triclinic Fr2S2O7 (P-1, no. 2), at 300 kelvin by ML-r2SCAN → isotopically pure lattice thermal conductivity 0.48 W/(m K)
ScPaInAgSe6 (Pmmm), at 300 K by ML-r2SCAN → isotopically pure lattice thermal conductivity 1.04 W/(m K)
Fe4Zr3O12 (Pm) by ML-r2SCAN → mean lattice thermal conductivity with one isotope of each element at 300 K by the Boltzmann equation in r2SCAN 3.3 W/(m K)
orthorhombic Li6O2Te (Pnma, no. 62), temperature: 300 by ML-r2SCAN → mean lattice thermal conductivity with one isotope of each element at 300 K by the Boltzmann equation in r2SCAN 2.15 W/(m K)
tetragonal BeAl2Se4 (I-4, no. 82), temperature: 300 by ML-r²SCAN+rVV10 → mean lattice thermal conductivity with one isotope of each element at 300 K by the Boltzmann equation in r2SCAN 17.1 W/(m K)
tetragonal AgMg2GaTe4 (I-4, no. 82) by ML-r2SCAN → mean lattice thermal conductivity with one isotope of each element at 300 K by the Boltzmann equation in r2SCAN 2.90 W/(m K)
triclinic Fr2Hf4Mg2Se8S3 (P-1, no. 2) by ML-r²SCAN+rVV10 → mean lattice thermal conductivity with one isotope of each element at 300 K by the Boltzmann equation in r2SCAN 1.29 W/(m K)
hexagonal LuNb7O19 (P-6c2, no. 188), at 300 kelvin by ML-r2SCAN → isotopically pure lattice thermal conductivity 1.59 W/(m K)